cubic strontium fluoride (111)/orthorhombic Ba$_2$ZnBi$_2$(110) interface by ML-r2SCAN+rVV10 (remark: this method failed a lab check) => work of separation W$_{sep}$ 0.37 J/m^2